Estimated by a model fitted to DFT

Compound, System, Functional, Result
baddeleyite-type HfO2, Na-O pair (Na_i–O_i), ML-HSE06, binding energy of the complex for (Na_i–O_i) (q = +1) formed from Na_i (q = +1) + O_i (q = 0) (energy cost of separating the pair) 0.27 eV
InP, As-C pair (As_In–C_P), estimated HSE06, binding energy of the complex for (As_In–C_P) (q = +1) formed from As_In (q = +2) + C_P (q = -1) (energy cost of separating the pair) 0.93 eV